These calculated values have been blurred a little, so none is exact

When the sulfur–vacancy pair moving on the oxygen sublattice in α-quartz silica (+2 charge state) is calculated with approximate r2SCAN (remark: r2SCAN's barrier changed by +0.54 eV from the smaller supercell to the larger, so it may not be converged in the cell's size; The r2SCAN search in 72 sites also met a path whose top is at only about 2.7 eV; The lowest form's or the saddle's largest moves, in the smaller cell and then in HSE06, add up to over 0.8 Å, so HSE06's value is less sure), the migration barrier (in all three dimensions) is 3.62 eV.
When the silicon–vacancy pair moving on the iridium sublattice in fcc iridium is calculated with approximate r2SCAN, the migration barrier (in all three dimensions) is 1.3 eV.
When phosphorus hopping between interstitial positions in wurtzite beryllium oxide (+5 charge state) is calculated with approximate HSE06 (remark: In r2SCAN another form that isn't compact lies up to 0.1 eV below the one that the barrier counts from), the migration barrier (within the (0 0 1) plane) is 2.5 eV.
We ran approximate HSE06 on phosphorus hopping between interstitial positions in zinc-blende gallium antimonide (-1 charge state) (remark: The final single points moved r2SCAN's barrier by +0.25 eV, so it depends on the k-points, or on which electronic state a run finds) and found that its migration barrier (in all three dimensions) is 0.52 eV.
When gallium hopping between interstitial positions in rutile germanium dioxide (+3 charge state) is calculated with approximate r2SCAN, the migration barrier (along [0 0 1]) is 0.06 eV.
We ran approximate r2SCAN on zirconium hopping between interstitial positions in bixbyite yttrium oxide (+4 charge state) (remark: r2SCAN's barrier changed by -0.51 eV from the smaller supercell to the larger, so it may not be converged in the cell's size; In r2SCAN a form with the displaced host atom further from the guest, or the host further rearranged, lies up to 0.5 eV below the lowest compact form) and found that its migration barrier (in all three dimensions) is 2 eV.
We ran approximate r2SCAN on nitrogen hopping between interstitial positions in zinc-blende ZnS (-1 charge state) and found that its migration barrier (in all three dimensions) is 1.03 eV.
We ran approximate r2SCAN on argon hopping between interstitial positions in zinc-blende ZnSe (neutral) and found that its migration barrier (in all three dimensions) is 0.76 eV.
We ran approximate HSE06 on the fluorine–vacancy pair moving on the oxygen sublattice in hexagonal lanthanum oxide (+3 charge state) (remark: The guest and the vacancy have formal charges of one sign, so they may repel, and be kept together only by the definition) and found that its migration barrier (within the (0 0 1) plane) is 0.32 eV.
When sulfur hopping between interstitial positions in cuprite cuprous oxide (neutral, unpaired electrons: 2) is calculated with approximate r2SCAN, the migration barrier (in all three dimensions) is 0.82 eV.
When the chlorine–vacancy pair moving on the oxygen sublattice in monoclinic zirconia (+3 charge state) is calculated with approximate r2SCAN, the migration barrier (within the (1 0 0) plane) is 1.74 eV.
When tantalum hopping between interstitial positions in zircon-type hafnium silicate (+5 charge state) is calculated with approximate r2SCAN, the migration barrier (along [0 0 1]) is 1.48 eV.
When the sulfur–vacancy pair moving on the oxygen sublattice in rhombohedral lanthanum aluminate (+2 charge state) is calculated with approximate HSE06, the migration barrier (in all three dimensions) is 1.96 eV.
We ran approximate HSE06 on Y migration by the vacancy mechanism in GaAs (F-43m) (zinc-blende, on Ga's site, paired with a vacancy of Ga, charge -3) and found that its migration barrier (in all three dimensions) is 1.97 eV.
We ran approximate r2SCAN on nickel hopping between interstitial positions in corundum alumina (neutral) and found that its migration barrier (in all three dimensions) is 1.61 eV.
When the sulfur–vacancy pair moving on the silicon sublattice in diamond-cubic silicon (neutral) is calculated with approximate r2SCAN (remark: By r2SCAN's final energies the form with 2 unpaired electrons is 0.03 eV lower, but its own barrier failed a test; By HSE06's final energies the form with 2 unpaired electrons is 0.12 eV lower, but its own barrier failed a test), the migration barrier (in all three dimensions) is 2.35 eV.
We ran approximate HSE06 on the selenium–vacancy pair moving on the arsenic sublattice in zinc-blende boron arsenide (neutral) (remark: In r2SCAN the search met a form with two or more host atoms on other elements' sites, 4.9 eV under the path's top; The r2SCAN search in 64 sites also met a path whose top is at only about 6.1 eV; The program warned of unstable_filling at the lowest form or on the highest hop, so an electronic state may not be the lowest; At the highest saddle the closed shell isn't the lowest electronic state) and found that its migration barrier (in all three dimensions) is 6.74 eV.
When Ag migration by the vacancy mechanism in NiSi (Pnma) (orthorhombic, on Ni's site, paired with a vacancy of Ni) is calculated with approximate r2SCAN, the migration barrier (in all three dimensions) is 2.3 eV.
When fluorine hopping between interstitial positions in orthorhombic disilicon dinitride oxide (-1 charge state) is calculated with approximate r2SCAN, the migration barrier (along [0 0 1]) is 1.3 eV.